Estimated by a model fitted to DFT

formula; theory; work of separation [J/m²]
cubic DyH₂(111)/cubic HoTe(100); ML-predicted r2SCAN+rVV10; 1.1